# Values estimated by a neural network (not first-principles results)

ML-r2SCAN+rVV10 predicts that the monoclinic RbAlTe<sub>2</sub>(101) surface (C2/c) has a surface energy of 0.28 J/m².